Surrogate-model predictions

* monoclinic HZO (space group Pc), interstitial Fe diffusion, ordered ferroelectric, q=+2: ML-estimated r2SCAN migration barrier 2.32 eV
* hexagonal beryllia (space group P6$_{3}$mc), interstitial vanadium diffusion, wurtzite, q=+3: surrogate r2SCAN migration barrier 2.02 eV
* Y3Al5O12 (space group Ia-3d), Ta migration by the interstitial mechanism, garnet, charge +5: ML-estimated HSE06 migration barrier 1.8 eV
* orthorhombic yttrium trifluoride (space group Pnma), interstitial Ga diffusion, orthorhombic, q=+1: ML-predicted r2SCAN migration barrier 0.99 eV
* tetragonal zirconium oxide (space group P4$_{2}$/nmc), interstitial Mg diffusion, tetragonal, q=+2: ML-r2SCAN migration barrier 2.11 eV
* cubic scandium(III) oxide (space group Ia$\bar{3}$), interstitial As diffusion, bixbyite, q=+1: ML-r2SCAN migration barrier 1.17 eV
* Cu2O (space group Pn-3m), W migration by the interstitial mechanism, cuprite, charge +6: ML-predicted HSE06 migration barrier 1.58 eV
* silicon, interstitial Re diffusion, q=0: ML-estimated r2SCAN migration barrier 1.6 eV
* hexagonal tungsten disulphide (space group P6$_{3}$/mmc), interstitial Hf diffusion, bulk 2H, q=+1: ML-HSE06 migration barrier 1.78 eV
* zinc(II) oxide, interstitial Mn diffusion, q=0: surrogate HSE06 migration barrier 0.54 eV
* hexagonal molybdenum(IV) sulfide (space group P6$_{3}$/mmc), interstitial Cl diffusion, bulk 2H, q=+1: ML-estimated HSE06 migration barrier 0.63 eV
* cubic boron arsenide (space group F$\bar{4}$3m), diffusion of B-site Ca via B vacancies, zinc-blende, q=+2: estimated r2SCAN migration barrier 3.6 eV
* trigonal lanthanum(III) oxide (space group P$\bar{3}$m1), diffusion of O-site P via O vacancies, hexagonal, q=-1: ML-estimated HSE06 migration barrier 2.88 eV
* zinc telluride, interstitial In diffusion, q=+1: ML-estimated r2SCAN migration barrier 1.05 eV
* ZnSe (space group F-43m), Hf migration by the interstitial mechanism, zinc-blende, charge +4: ML-predicted r2SCAN migration barrier 1.76 eV
* cadmium telluride, interstitial Br diffusion, q=-1: estimated r2SCAN migration barrier 0.82 eV
* cubic nickel disilicide (space group Fm$\bar{3}$m), interstitial H diffusion, fluorite-type: ML-predicted r2SCAN migration barrier 0.5 eV
* gallium(III) phosphide, interstitial W diffusion, q=+1: surrogate HSE06 migration barrier 1.3 eV
* cubic silicon carbide (space group F$\bar{4}$3m), interstitial Ti diffusion, 3C, q=+1: ML-estimated r2SCAN migration barrier 2.64 eV
* germanium, diffusion of Ge-site Cd via Ge vacancies, q=0: estimated r2SCAN migration barrier 1.27 eV
* cubic zinc(II) sulfide (space group F$\bar{4}$3m), diffusion of Zn-site Ti via Zn vacancies, zinc-blende, q=0: ML-r2SCAN migration barrier 1.53 eV
* gallium(III) arsenide, diffusion of Ga-site Sr via Ga vacancies, q=-4: ML-predicted r2SCAN migration barrier 2.37 eV
* cubic tantalum monocarbide (space group Fm$\bar{3}$m), diffusion of Ta-site Sn via Ta vacancies, rock-salt: ML-estimated r2SCAN migration barrier 4.7 eV
* hexagonal tungsten diselenide (space group P6$_{3}$/mmc), interstitial Fe diffusion, bulk 2H, q=0: estimated r2SCAN migration barrier 0.84 eV